Machine-learning estimates, not calculations

Crystal & Symmetry & Case & Functional & Remark & Result \\
\hline
beta-Ga$_2$O$_3$ & C2/m & H-Si pair (H$_\text{i}$–Si$_\text{O}$) & ML-estimated HSE06 & shallow levels aren't counted & transition level above valence band (+3/+1) 2.18 eV \\
quartz (SiO$_2$) & P3$_2$21 & S-P pair (S$_\text{O}$–P$_\text{Si}$) & ML-HSE06 & shallow levels aren't counted & transition level above valence band (+2/+1) 0.02 eV \\
monoclinic HfO$_2$ & P2$_1$/c & Mn-Be pair (Mn$_\text{i}$–Be$_\text{i}$) & ML-estimated HSE06 & shallow levels aren't counted & transition level above valence band (+2/+1) 3.47 eV \\
hexagonal GaN & - & P-Al pair (P$_\text{Ga}$–Al$_\text{Ga}$) & estimated HSE06 & shallow levels aren't counted & transition level above valence band (+2/0) 2.95 eV \\
ordered Hf$_{0.5}$Zr$_{0.5}$O$_2$ & Pc & Mn-N pair (Mn$_\text{i}$–N$_\text{O}$), ordered mixed crystal & surrogate HSE06 & shallow levels aren't counted & transition level above valence band (+3/+2) 1.75 eV \\
zinc-blende SiGe & F-43m & B on Si's site next to Cd on Ge's site, an ordered alloy & ML-predicted HSE06 & shallow levels aren't counted & transition level above valence band (0/-1) 0.11 eV \\
α-Al2O3 & R-3c & B on Al's site next to interstitial F & ML-estimated HSE06 & shallow levels aren't counted & transition level above valence band (+2/+1) 0.36 eV \\
4H-SiC & P6$_3$mc & P-Be pair (P$_\text{Si}$–Be$_\text{C}$) & ML-HSE06 & shallow levels aren't counted & transition level above valence band (+1/0) 0.49 eV \\